| compound | symmetry | functional | result |
|---|---|---|---|
| (100) CuFeRh2 surface | Fm-3m, #225 | ML-RPBE | adsorption energy of N by RPBE -0.3 eV |
| amorphous Si84Ti13Y3 oxynitride with 31% N | - | an ML model of a learned potential | density 2.7 g/cm³ |